# ML estimates for possibly hypothetical materials

- PtAu₂Bi₄ (P-62m): ML-r2SCAN+rVV10 imaginary part of the interband dielectric function at 0.5 eV 94
- La2Mg4CuPt (Amm2): ML-r2SCAN imaginary part of the interband dielectric function at 0.5 eV 60
- Co4NiRh (P-1): ML-r2SCAN imaginary part of the interband dielectric function at 0.5 eV 91
- Sc₂HfPbO (P4/mmm): ML-r2SCAN imaginary part of the interband dielectric function at 0.5 eV 52
- CaAg4Au4 (I4/mmm): ML-r2SCAN imaginary part of the interband dielectric function at 0.5 eV 74
- TiNiSbTe3 (Pmc21): ML-r2SCAN+rVV10 imaginary part of the interband dielectric function at 0.5 eV 29
- MgHfRh₂ (Fm-3m): ML-r2SCAN imaginary part of the interband dielectric function at 0.5 eV 100
- Ag₅Sn₃ (Cmcm): ML-r2SCAN imaginary part of the interband dielectric function at 0.5 eV 125
- Ba2Al15In3Pd8 (C2/m): ML-r2SCAN imaginary part of the interband dielectric function at 0.5 eV 88
- Sc₇Ga₈RhAu₃₂ (C2/m): ML-r2SCAN imaginary part of the interband dielectric function at 0.5 eV 100
- EuAg₅ (P6/mmm): ML-r2SCAN imaginary part of the interband dielectric function at 0.5 eV 73
- SrPd₂Ge (R-3m): ML-r2SCAN imaginary part of the interband dielectric function at 0.5 eV 7
- ZnPdAl₂ (P4/mmm): ML-r2SCAN imaginary part of the interband dielectric function at 0.5 eV 44
- Sr9Ca14Ga14Sn3Pd3 (R3): ML-r2SCAN imaginary part of the interband dielectric function at 0.5 eV 34
- La₃AgAl₃Sn₂ (P1): ML-r2SCAN imaginary part of the interband dielectric function at 0.5 eV 37
- Ca2ScAg2 (C2/m): ML-r2SCAN imaginary part of the interband dielectric function at 0.5 eV 71
- Sr₂Pd₄In₃Sn (P-4m2): ML-r2SCAN imaginary part of the interband dielectric function at 0.5 eV 85
- Sr₂Pd₈Po (Immm): ML-r2SCAN imaginary part of the interband dielectric function at 0.5 eV 54
- Ac₅Ru₁₂Rh₂O₃₉ (C2/m): ML-r2SCAN imaginary part of the interband dielectric function at 0.5 eV 12
- Gd₃Y₃SiGe₂ (P-3): ML-r2SCAN imaginary part of the interband dielectric function at 0.5 eV 27
- PtGe₇ (I4mm): ML-r2SCAN imaginary part of the interband dielectric function at 0.5 eV 54
- AlRhGe (Pnma): ML-r2SCAN imaginary part of the interband dielectric function at 0.5 eV 42
- VNi4Pt (F-43m): ML-r2SCAN imaginary part of the interband dielectric function at 0.5 eV 121
- Tb₃HfSc₃Te₈ (P-3m1): ML-r2SCAN imaginary part of the interband dielectric function at 0.5 eV 31